A fitted model's guesses.

[ML-r²SCAN+rVV10 with HSE06 band edges] monolayer WSSe (Se side down) on Sn(101) (remark: this method failed a lab check): electron injection barrier = 1.1 eV
[ML-DFT (r2SCAN)] a-Hf0.58Ba0.3Ti0.12O1.7 (remark: a learned potential made the glass): total dielectric constant (electronic + ionic) = 16
[ML-r²SCAN+rVV10] TlSO2I (space group P2_1): hole effective mass mp* = 1.2 m₀
[ML-DFT (r2SCAN)] (100) CeTe9As7P4 surface (space group P2_1/m): ionisation energy = 4.6 eV
[ML-r²SCAN+rVV10] ML bismuth telluride supported on purple plague (111): unrelaxed W_sep = 0.7 J/m^2
[ML-DFT (r2SCAN)] BiCoO3 (space group P-1): high-frequency dielectric constant ε∞ (r2SCAN) = 6.8
[ML-r²SCAN with HSE06's shift] a-Te0.41Ge0.37Se0.22 (remark: a learned potential made the glass; this method failed a lab check): estimated Eg (Tauc) = 0.6 eV
[ML-r²SCAN+U] GaFe2Ca3O9 (space group P-3m1): free-carrier plasma frequency = 2.0 eV
[ML-hybrid DFT (HSE06)] half-Heusler NiYSb, chromium replacing antimony (Cr_Sb) (remark: further charges may be stable): (0/1−) charge transition level above the VBM = 0.1 eV
[ML-r²SCAN+U] Ti3CrLa3O12 (space group Pm), neutral oxygen vacancy (V_O), O-rich: defect formation energy = 5.3 eV
[ML-DFT (r2SCAN)] body-centered cubic W, dilute Pt impurity: solution energy E_sol (elemental solute reference) = 0.9 eV
[ML-r²SCAN+rVV10] C12H7Cl4PO2Te (space group P-1): estimated band gap Eg = 2.6 eV
[ML-DFT (r2SCAN)] Mg2Th6YbN6 (space group P-3m1): free-carrier plasma frequency = 2.7 eV
[ML-r²SCAN+rVV10] Pt4B5 (space group P6_3/mmc): B0 = 245 GPa
[ML-DFT (r2SCAN)] AlV electrode on a-Al2O3, with 4.5 interfacial O atoms per nm² (remark: a learned potential made the glass; this method failed a lab check): effective metal work function = 3.9 eV
[ML-DFT (r2SCAN)] AuSc3Y2Ge4 (space group P-4m2): estimated band gap Eg = 0.0 eV